Machine-learning estimates, not calculations

{"formula": "diamond-cubic Ge", "case": "complex of an Al_Ge substitution and substitutional indium on the germanium sublattice", "xc": "ML-estimated HSE06", "equilibrium binding energy at mid-gap [eV]": -0.64}
{"formula": "bulk 2H-WS2", "case": "As in place of one W atom next to substitutional P on the W sublattice", "xc": "surrogate HSE06", "E_B (neutral) [eV]": 0.19}
{"formula": "monoclinic HfO2", "case": "C occupying one Hf site adjacent to Si at a site normally held by Hf", "xc": "surrogate HSE06", "remark": "shallow levels aren't counted", "thermodynamic +2/+1 level above the valence band [eV]": 0.57}
{"formula": "zinc-blende CdTe", "case": "C in place of one Cd atom next to a Te atom occupying a Cd site", "xc": "ML-predicted HSE06", "binding energy (positive if they attract) (between neutral defects) [eV]": 0.39}